trigonal Ra₂CrRuS₆ (No. 164)
functional: ML-DFT (r2SCAN)
lowest energy among non-FM spin configurations, referenced to FM: -18 meV per magnetic atom

triclinic SbHF₆ (No. 2)
functional: ML-r2SCAN + spin-orbit coupling
r2SCAN band gap with spin-orbit coupling: 5.6 eV

cubic Rh₃Sn (No. 221)
functional: ML-r2SCAN+rVV10
net spin moment: 0.00 μB/atom

Fe (110)–paratellurite-type TeO₂ (100) interface
functional: ML-r2SCAN+rVV10
vertical distance across the interface: 1.5 Å

KHg2O2Cl (P6222)
functional: ML-r2SCAN+rVV10
mn* parallel to the (001) plane: 0.5 mₑ

Nb3TeCl7 (P3m1)
functional: ML-r2SCAN+rVV10 and r2SCAN
band strength A of the most intense IR absorption: 469 km/mol

Sc5InTe4Se4 (I-4)
functional: ML-r2SCAN+rVV10
first-order pressure coefficient of the electronic gap: -122 meV/GPa

cubic Lu₆Ni₁₆Al₇ (No. 225)
functional: ML-DFT (r2SCAN)
vl: 5.2 km/s

Ti4YBi2 (I4/mcm)
functional: ML-DFT (r2SCAN)
minimum reflectance of the dip: 42 %

tetragonal Si₇Se₁₂S₂ (No. 82)
functional: ML-r2SCAN shifted to the HSE06 gap + spin-orbit coupling
estimated optical absorption onset relative to Eg: 0.24 eV

orthorhombic Ca₁₀TiPt₄O₂₀ (No. 42)
functional: ML-DFT (r2SCAN)
elastic modulus c13: 84 GPa

monoclinic SrMg(O₂)₂ (No. 5), (100) slab
functional: ML-DFT (r2SCAN)
estimated surface electronic gap: 2.6 eV

Ag5Au2Zn (Pbam)
functional: ML-DFT (r2SCAN)
average interband ε₂ between 800 and 2500 nm: 29

a-Al₀.₃₂Ta₀.₂₇Zr₀.₂₄Hf₀.₁₇O₁.₉₇₅
functional: ML-r2SCAN with HSE06's shift
remark: a learned potential made the glass; this method failed a lab check
n(633 nm): 2.02

tetragonal La₂Pd₄Rh₃Ge (No. 115)
functional: ML-DFT (r2SCAN)
cell volume per atom: 19 Å³/atom

Sc2O2(TeO3) (F222)
functional: ML-r2SCAN+rVV10 and r2SCAN
hole polaron effective mass: 6 mₑ